amorphous Hf58Al42 oxynitride with 19% N by ML-DFT-r2SCAN (remark: a learned potential made the glass) -> static dielectric constant 16.4
amorphous 75.5La₂O₃–13.2Na₂O–11.3TiO₂ (mol%) by ML-DFT-r2SCAN (remark: a learned potential made the glass) -> static dielectric constant 24.3
amorphous Al70Ti21Si9 oxynitride with 11% N by ML-DFT-r2SCAN (remark: a learned potential made the glass) -> static dielectric constant 11.3
amorphous Al₀.₆₄Mg₀.₂₇B₀.₀₉O₁.₀₇₉N₀.₁₉ by ML-DFT-r2SCAN (remark: a learned potential made the glass) -> static dielectric constant 8.6
amorphous 27.3Al₂O₃–34.7ZnO–32WO₃–6In₂O₃ (mol%) by ML-DFT-r2SCAN (remark: a learned potential made the glass) -> static dielectric constant 10.8
amorphous Ge21Se36S43 by ML-DFT-r2SCAN (remark: a learned potential made the glass) -> static dielectric constant 6.25
amorphous 44.7Al₂O₃–36.4SiO₂–6.8Li₂O–12.1SrO (mol%) by ML-DFT-r2SCAN (remark: a learned potential made the glass) -> static dielectric constant 7.43
amorphous 65.1SiO₂–11.6K₂O–18.6WO₃–4.7Na₂O (mol%) by ML-DFT-r2SCAN (remark: a learned potential made the glass) -> static dielectric constant 5.88
amorphous 37.9In₂O₃–37.2ZnO–13.8SiO₂–11SnO₂ (mol%) by ML-DFT-r2SCAN (remark: a learned potential made the glass) -> static dielectric constant 14.2
amorphous 88Al₂O₃–12Lu₂O₃ (mol%) by ML-DFT-r2SCAN (remark: a learned potential made the glass) -> static dielectric constant 9.2
amorphous 65.5SiO₂–12.5In₂O₃–15.5MgO–6.5Al₂O₃ (mol%) by ML-DFT-r2SCAN (remark: a learned potential made the glass) -> static dielectric constant 7.21
amorphous Y₀.₅₆Al₀.₄₄O₀.₀₇₂N₀.₉₅₂ by ML-DFT-r2SCAN (remark: a learned potential made the glass) -> static dielectric constant 17.7
amorphous Mg₀.₈₉B₀.₁₁O₀.₇₂₉N₀.₂₁₈ by ML-DFT-r2SCAN (remark: a learned potential made the glass) -> static dielectric constant 9.9
amorphous 31SnO₂–14.9In₂O₃–28.7TiO₂–25.3ZnO (mol%) by ML-DFT-r2SCAN (remark: a learned potential made the glass) -> static dielectric constant 17.7
amorphous 75.1SnO₂–10.5B₂O₃–14.4GeO₂ (mol%) by ML-DFT-r2SCAN (remark: a learned potential made the glass) -> static dielectric constant 12.3
amorphous Sn36In34Zn30 oxide by ML-DFT-r2SCAN (remark: a learned potential made the glass) -> static dielectric constant 15.3
amorphous 62.9SiO₂–22.6Al₂O₃–11.3TiO₂–3.1La₂O₃ (mol%) by ML-DFT-r2SCAN (remark: a learned potential made the glass) -> static dielectric constant 6.81
amorphous Te22Sb4Ge74 by ML-DFT-r2SCAN (remark: a learned potential made the glass) -> static dielectric constant 28.2
amorphous 72SiO₂–28ZrO₂ (mol%) by ML-DFT-r2SCAN (remark: a learned potential made the glass) -> static dielectric constant 6.49
amorphous Ge₁₂Sb₆Se₈₂ by ML-DFT-r2SCAN (remark: a learned potential made the glass) -> static dielectric constant 9.7
amorphous 45.9ZnO–44.8SiO₂–9.3In₂O₃ (mol%) by ML-DFT-r2SCAN (remark: a learned potential made the glass) -> static dielectric constant 9.1
amorphous Hf₀.₄₄La₀.₃₄Zr₀.₂₂O₀.₈₀₃N₀.₆₈₄ by ML-DFT-r2SCAN (remark: a learned potential made the glass) -> static dielectric constant 25.7
amorphous Ga₉Te₇₉P₁₂ by ML-DFT-r2SCAN (remark: a learned potential made the glass) -> static dielectric constant 32.5
amorphous Pb65Te35 oxide by ML-DFT-r2SCAN (remark: a learned potential made the glass) -> static dielectric constant 19.5
amorphous Si89Al11 oxide by ML-DFT-r2SCAN (remark: a learned potential made the glass) -> static dielectric constant 4.01
amorphous Hf₀.₇₁Si₀.₂₉O₁.₅₀₅N₀.₃₃ by ML-DFT-r2SCAN (remark: a learned potential made the glass) -> static dielectric constant 15.3
amorphous Si78Y22 oxynitride with 57% N by ML-DFT-r2SCAN (remark: a learned potential made the glass) -> static dielectric constant 10.1
amorphous Cu36Hf29Fe27Ti8 oxide by ML-DFT-r2SCAN (remark: a learned potential made the glass) -> static dielectric constant 17.5
amorphous As30Ge19Se33Ga18 by ML-DFT-r2SCAN (remark: a learned potential made the glass) -> static dielectric constant 16.0
amorphous Cu34W28Nb26Si12 oxide by ML-DFT-r2SCAN (remark: a learned potential made the glass) -> static dielectric constant 12.0
amorphous 54.7ZnO–11.7In₂O₃–19SnO₂–14.5MgO (mol%) by ML-DFT-r2SCAN (remark: a learned potential made the glass) -> static dielectric constant 14.0
amorphous Ag97Ba3 oxide by ML-DFT-r2SCAN (remark: a learned potential made the glass) -> static dielectric constant 18.1